Ca16Ag8Bi7AsSe32 (C2/c)
functional: ML-r²SCAN shifted to the HSE06 gap
n (E ∥ c, λ = 589 nm): 3.39

Zn5TeS4 (I-4m2)
functional: ML-r²SCAN+rVV10 shifted to the HSE06 gap
589 nm birefringence: 0.0212

SrAu2F8 (strontium gold fluoride) (P4/mcc)
functional: ML-r²SCAN
largest gap in the vibrational density of states (VDOS): 220 cm^-1

Pb2Si3Se8 (P2_1), (001) surface plane, from the bulk band edges
functional: ML-HSE06
electron affinity: 3.49 eV